This document contains no calculations or measurements, only machine-learned estimates of what each named method would give. Some random noise has been added.

As for the complex formed when a single Li interstitial joins a vacant site bordered by four Se in substitutional positions in germanium, the interstitial detachment energy (cost of moving the added interstitial far from the cluster, all species neutral) with surrogate HSE06 comes out at 1.5 eV.
Surrogate HSE06 puts the defect-defect binding energy for a substitutional La atom paired with an extra Zn atom between lattice sites at nearest-neighbour distance in Ge (remark: all defects neutral) at about 2.1 eV.
Using surrogate HSE06, we find that the binding energy (neutral pair relative to its separate neutral parts, positive if bound) for the 1NN complex of substitutional Cu with In at a site normally held by Ge in Ge is 0.50 eV.
Checked the surrogate HSE06 defect-pair binding energy (all species neutral, positive for attraction) for a complex of the Co_i defect and Hf occupying one Ge site at nearest-neighbour separation in germanium and got 0.7 eV.
The surrogate HSE06 data give the binding energy (drop in energy from two distant neutral defects to one neutral pair) for the 1NN complex of substitutional H on the Si site with the P_Ge substitutional defect in SiGe, ordered as zinc blende (the real alloy is random) as 2.3 eV.
Entry for a substitutional Se atom with one Cl atom in an interstitial position as its nearest neighbour in silicon: surrogate HSE06 defect-pair binding energy (all species neutral, positive for attraction) = 1.58 eV.
Going by surrogate HSE06, the pairing energy (isolated neutral defects minus neutral pair, positive if bound) for the nearest-neighbour pair of one Mn atom in an interstitial position and the O-on-Si substitution in silicon should be 2.0 eV.
For a complex of P substituting for Ge and La at a site normally held by Ge at nearest-neighbour separation in Ge, surrogate HSE06 gives the binding energy (energy released when two neutral defects form a neutral pair) as 2.0 eV.
Within surrogate HSE06, the pairing energy (isolated neutral defects minus neutral pair, positive if bound) for the In_Si substitutional defect and the Re_Si substitutional defect side by side in silicon comes to -0.19 eV.
Surrogate HSE06 predicts the binding energy (drop in energy from two distant neutral defects to one neutral pair) for substitutional La on the Ge site and a single Cu atom replacing Ge in adjacent positions in the SiGe lattice to be 1.7 eV.
For the neutral-state binding energy for the nearest-neighbour configuration of a single B atom replacing Ge and one Fe atom in an interstitial position in SiGe (F-43m), the surrogate HSE06 value is 1.49 eV.
For a single vanadium interstitial attached to a monovacancy with two S substituted in its first shell in Si, the trapping energy (energy released when the neutral cluster binds one more neutral interstitial) expected from surrogate HSE06 is 1.9 eV.
The short answer is that the surrogate HSE06 pair binding energy for Nb on the Si sublattice immediately neighbouring Nb substituting for Ge in SiGe (remark: all defects neutral) is about 0.7 eV.
Within the surrogate HSE06 approximation, the pair dissociation energy (energy needed to split the neutral pair into isolated neutral defects) for Al occupying one Si site and Hf on the Ge sublattice side by side in SiGe takes the value about -0.1 eV.
Note that the surrogate HSE06 pairing energy (isolated neutral defects minus neutral pair, positive if bound) for substitutional B adjacent to Nb on the Si sublattice in Si (Fd-3m) is about 2.0 eV.
